# Output of a DFT surrogate for known or invented materials (not simulated directly)

ML-r2SCAN+U predicts that Ca7Cr(BO3)6 in P-1, triclinic (remark: without LO-TO splitting) has a highest optical phonon frequency at Γ of 1357 cm^-1.
ML-DFT-HSE06 predicts that Ge11H17AsO3Se in P-1 has a predicted bandgap of 2.98 eV.
an ML model of the study of adsorption in HSE06 (starting from r2SCAN+rVV10's structures) predicts that the (10-11) surface of Ni7Rh24Au in P63/m has a hybrid-DFT (HSE06) adsorption energy for *H of -0.75 eV.
ML-r2SCAN with HSE06's shift gives amorphous Si58Al42 oxynitride with 43% N (remark: a learned potential made the glass; this method failed a lab check) a predicted Tauc optical gap of 5.22 eV.
ML-r2SCAN+rVV10 gives GaAlSnTe in Cc, monoclinic a κL (avg., isotopically pure, 300 K, r2SCAN-BTE) of 9.3 W/m-K.
ML-r2SCAN+rVV10 with HSE06 band edges predicts that the TbHg(100)/cubic LaAlO3(110) interface (remark: this method failed a lab check; 4f levels left out) has an n-SBH of 0.37 eV.
ML-DFT-r2SCAN gives MnSi on β-Ga2O3(100) an interface energy E_int of 2.04 J/m2.
ML-r2SCAN, from the Fermi surface gives MnGa2 in Pmmn, orthorhombic an average unscreened plasma frequency of 3.18 eV.
ML-DFT-r2SCAN gives a (31-1) slab of Mg3Pd in Immm, orthorhombic an electron work function of 3.74 eV.
ML-DFT-r2SCAN predicts that Nb in dilute solid solution in fcc In has an enthalpy of solution from the pure element of 1.13 eV.
ML-DFT-HSE06 gives Y5La3Sb8 in R-3m, rhombohedral a predicted bandgap of 0.00 eV.
ML-DFT-r2SCAN gives a neutral Ti vacancy in Ti2TaN3 in Immm, orthorhombic (Ti-rich) a defect formation enthalpy ΔHf of 1.96 eV.